Properties predicted by machine learning for known or invented materials.

LiCd2InTe4 (I-42m); ML-r2SCAN+rVV10 (remark: without LO-TO splitting); top zone-centre optical mode: 302 cm-1
Ag2Ba2TeSeF2 (#99); ML-r2SCAN meta-GGA; ion-clamped dielectric constant: 5.41
Co2Pd8Te (#12); ML-r2SCAN meta-GGA; plasma frequency ωp: 3.44 eV
RhZn gate on zirconia, with 4.5 O/nm² at the interface; ML-r2SCAN meta-GGA (remark: a learned potential made the glass; this method failed a lab check); effective metal work function: 4.97 eV
Sm2MnTiO6 (P21/c); ML-HSE06 hybrid DFT; ion-clamped dielectric constant: 4.72
Zn2SrGe2O7 (#44), (010) face, from the bulk band edges; ML-HSE06 hybrid DFT; VBM depth below vacuum: 7.98 eV
AlRb2H5 (#63); ML-HSE06 hybrid DFT; predicted band gap: 3.93 eV
Sc3Al2Co9O24 (P-1); ML-r2SCAN meta-GGA; CBM effective mass: 16.7 m_e
ZrGe3O8 (Pmmm); ML-r2SCAN, quasi-harmonic to first order; average linear CTE at 300 K (r2SCAN): 5.4 ×10⁻⁶ K⁻¹
MoCu4O5 (#82); ML-r2SCAN+rVV10; bulk modulus B0: 45.1 GPa
CoMn3B4 (#146); ML-r2SCAN meta-GGA; predicted band gap: 0.00 eV
Nb8CuNa23O32 (#8); ML-HSE06 hybrid DFT; predicted band gap: 3.27 eV
AgK4F5 (#87); ML-r2SCAN meta-GGA; predicted band gap: 3.36 eV
CsTl3Sn4S6 (R3); ML-r2SCAN meta-GGA; r2SCAN-calculated ε_inf: 7.54
scandium dodecaboride/InAlP2 (001) metal-semiconductor junction; ML-r2SCAN meta-GGA; interfacial energy γ: 1.29 J/m²
Ti2CaO5 (#55), Sr atom occupying a Ca lattice site; ML-HSE06 hybrid DFT (remark: further charges may be stable); donor level (+1/0) above Ev: 0.85 eV
C9H6Br3N (#2), (-121) face, from the bulk band edges; ML-HSE06 hybrid DFT; VBM depth below vacuum: 6.31 eV
bilayer PdClI2; ML-r2SCAN+rVV10 (remark: this method failed a lab check); energy per unit area required to separate the layers: 0.285 J/m²
Sr in the Pt matrix (T = 900 K); ML-r2SCAN meta-GGA; free energy of solute segregation to grain boundaries: -1.44 eV
Al4Ca3Si2S15 (#17); ML-r2SCAN meta-GGA; predicted band gap: 2.49 eV
In0.25Al0.5625Ga0.1875As/Al0.1875Ga0.8125As0.875P0.125 on InP(110); ML-HSE06 with spin–orbit coupling (remark: this method failed a lab check); valence-band edge of the first layer above that of the second layer: -0.24 eV
P6/mmm HfB2(0001) on I4/mcm KN3(112); ML-r2SCAN+rVV10 with HSE06 band edges (remark: this method failed a lab check); n-type barrier height: 1.98 eV
BeCaGe2N4 (#7); ML-r2SCAN meta-GGA; r2SCAN-calculated ε_inf: 5.02
Zr2N (#194); ML-r2SCAN+rVV10; bulk modulus B0: 158 GPa
SnGa2MgO6 (#146); ML-HSEsol; predicted band gap: 4.37 eV
YbGe2O5 (#55); ML-r2SCAN+U; E_form: -2.39 eV/atom
Sn4GaCa3Te5 (#64); ML-r2SCAN meta-GGA; bulk resistivity at room temperature: 60 μΩ-cm
Al3Nb12Ta (#47); ML-r2SCAN meta-GGA; predicted band gap: 0.00 eV
monoclinic hafnium triselenide (001)/tetragonal magnesium fluoride (110) interface; ML-r2SCAN+rVV10 with HSE06 band edges; valence-band edge of the film above that of the substrate: 5.71 eV
melt-quenched amorphous Ga3S7; an ML model of a learned potential; density (d): 2.84 g/cm³
Al5Sb4P (P21); ML-r2SCAN+rVV10; hole mass: 0.49 m_e
ScY3S6 (P21/m), (100) surface, from the bulk band edges; ML-r2SCAN meta-GGA; VBM depth below vacuum: 5.56 eV